Machine-learning estimates, not calculations

* Pm-3m NdCd (111) on top of Fm-3m Co2FeAl (100): ML-predicted r2SCAN+rVV10 interface separation energy 3.25 J m⁻²
* Fm-3m Ni(100) on Pnma SrZnO2(001): ML-predicted r2SCAN+rVV10 (remark: this method failed a lab check: work of separation) interface separation energy 1.87 J m⁻²
* nickel (001)/wolframite-type indium tantalate (010): ML-predicted r2SCAN+rVV10 (remark: this method failed a lab check: a work of adhesion's change between two substrates) work of interfacial separation per unit area 1.94 J m⁻²
* P63/mmc Ti3Al(0001) on Im-3m Fe(100): ML-predicted r2SCAN+rVV10 interface separation energy 4.67 J m⁻²